Estimates for ideal, clean interfaces

Q: What does surrogate r2SCAN+rVV10 give for P-6m2 MoP(10-10) on P-6m2 WC(10-10)?
A: The work of separation is 2.53 J/m².

Task: estimate the surrogate r2SCAN+rVV10 result for R-3c AlF3(10-14) on P4mm BaTiO3(110).
Answer: work of separation 1.67 J/m²

Task: estimate the surrogate r2SCAN+rVV10 result for Fm-3m Pt(111) on P4132 Nb3Al2C(100).
Answer: work of separation 4.91 J/m²

Q: What does surrogate r2SCAN+rVV10 give for the Im-3m Cs(100)/P4/nmm LaOCl(001) interface (remark: this method failed a lab check: work of separation)?
A: The work of separation is 0.26 J/m².

Task: estimate the surrogate r2SCAN+rVV10 result for the P6$_{3}$/mmc Ti$_{3}$SiC$_{2}$(0001)/P-3m1 Ge$_{2}$As$_{2}$Te$_{5}$(0001) interface (remark: this method failed a lab check: work of separation).
Answer: work of separation 2.59 J/m²

Q: What does surrogate r2SCAN+rVV10 give for the I4/mmm Pt$_{2}$Si(100)/Fm-3m LiH(100) interface (remark: this method failed a lab check: work of separation)?
A: The work of separation is 1.22 J/m².

Q: What does surrogate r2SCAN+rVV10 give for the P6/mmm LaGa$_{2}$(0001)/P6/mmm LaZn$_{5}$(0001) interface?
A: The work of separation is 2.4 J/m².

Q: What does surrogate r2SCAN+rVV10 give for the P4/mmm NbIr(101)/R-3m B(10-11) interface (remark: this method failed a lab check: work of separation)?
A: The work of separation is 4.35 J/m².

Task: estimate the surrogate r2SCAN+rVV10 result for the Pm-3n Nb$_{3}$Au(111)/P6$_{3}$/mmc Tl(10-11) interface.
Answer: work of separation 2.04 J/m²

Q: What does surrogate r2SCAN+rVV10 give for the I4/m Zr$_{5}$Te$_{4}$(110)/Pnma ZrPtGe(100) interface?
A: The work of separation is 2.24 J/m².

Q: What does surrogate r2SCAN+rVV10 give for the P4/mbm V$_{3}$B$_{2}$(110)/P-3m1 Nd$_{2}$O$_{2}$Se(01-11) interface (remark: this method failed a lab check: work of separation)?
A: The work of separation is 2.12 J/m².

Q: What does surrogate r2SCAN+rVV10 give for Pm-3m TbZn(110) on I4/mmm Sr2TiO4(001) (remark: this method failed a lab check: work of separation)?
A: The work of separation is 1.22 J/m².

Task: estimate the surrogate r2SCAN+rVV10 result for P-3m1 Sc2C(0001) on Pm-3m KMnF3(111) (remark: this method failed a lab check: work of separation).
Answer: work of separation 2.79 J/m²

Q: What does surrogate r2SCAN+rVV10 give for I4/mcm Hf2Ge(211) on P6/mmm YGa2(11-20)?
A: The work of separation is 2.8 J/m².

Task: estimate the surrogate r2SCAN+rVV10 result for the Fm-3m Co$_{2}$MnGe(110)/P-3m1 SnSe$_{2}$(0001) interface (remark: this method failed a lab check: work of separation).
Answer: work of separation 1.61 J/m²

Q: What does surrogate r2SCAN+rVV10 give for the R-3m PdCoO$_{2}$(0001)/R-3m MgB$_{9}$N(0001) interface (remark: this method failed a lab check: work of separation)?
A: The work of separation is 5.27 J/m².

Q: What does surrogate r2SCAN+rVV10 give for the Pm-3m LaSn$_{3}$(100)/Fm-3m NaCl(100) interface (remark: this method failed a lab check: work of separation)?
A: The work of separation is 0.35 J/m².

Task: estimate the surrogate r2SCAN+rVV10 result for the Pm-3m TbZn(111)/Pm-3m ZrRu(100) interface.
Answer: work of separation 4.03 J/m²

Q: What does surrogate r2SCAN+rVV10 give for P63/mmc Ho(10-10) on Ibam Na3AgO2(001) (remark: this method failed a lab check: work of separation)?
A: The work of separation is 2.29 J/m².

Task: estimate the surrogate r2SCAN+rVV10 result for the Im-3m W(110)/P-6m2 LiPd(0001) interface.
Answer: work of separation 4.02 J/m²

Q: What does surrogate r2SCAN+rVV10 give for the P6$_{3}$/m Nb$_{3}$S$_{4}$(10-10)/Fm-3m InTe(100) interface?
A: The work of separation is 1.28 J/m².

Task: estimate the surrogate r2SCAN+rVV10 result for the P6$_{3}$/mmc Tm(0001)/P-3m1 Pd$_{3}$P$_{2}$S$_{8}$(0001) interface (remark: this method failed a lab check: work of separation).
Answer: work of separation 2.2 J/m²

Task: estimate the surrogate r2SCAN+rVV10 result for the Pbam Ru$_{5}$Si$_{3}$(100)/Pm-3m HoRh(111) interface.
Answer: work of separation 4.11 J/m²

Q: What does surrogate r2SCAN+rVV10 give for the Fm-3m HfC(100)/Cmcm Nb$_{2}$B$_{3}$(010) interface?
A: The work of separation is 5.31 J/m².

Q: What does surrogate r2SCAN+rVV10 give for the Fm-3m La(111)/Cmcm HfGe$_{2}$(010) interface?
A: The work of separation is 3.07 J/m².

Task: estimate the surrogate r2SCAN+rVV10 result for P-3m1 Co2AlSi2(0001) on P63/mmc Ti(0001).
Answer: work of separation 4.47 J/m²

Q: What does surrogate r2SCAN+rVV10 give for the P2$_{1}$3 CoSi(100)/Cmce Ba$_{2}$PdF$_{6}$(100) interface (remark: this method failed a lab check: work of separation)?
A: The work of separation is 1.13 J/m².

Task: estimate the surrogate r2SCAN+rVV10 result for the Pm-3m ScAl$_{3}$(110)/I-42d CuAlTe$_{2}$(110) interface (remark: this method failed a lab check: work of separation).
Answer: work of separation 1.48 J/m²

Q: What does surrogate r2SCAN+rVV10 give for the P-6m2 WC(10-11)/Pm-3m LaB$_{6}$(111) interface?
A: The work of separation is 3.05 J/m².

Q: What does surrogate r2SCAN+rVV10 give for the P6$_{3}$/mmc AuSn(0001)/Pnma Ni$_{2}$Si(001) interface?
A: The work of separation is 2.75 J/m².

Q: What does surrogate r2SCAN+rVV10 give for the Pa-3 PtP$_{2}$(110)/Pnma LaScO$_{3}$(001) interface?
A: The work of separation is 1.45 J/m².

Task: estimate the surrogate r2SCAN+rVV10 result for Fe(110) [Im-3m] deposited on Rb2PtCl6(111) [Fm-3m] (remark: this method failed a lab check: work of separation).
Answer: work of separation 1.06 J/m²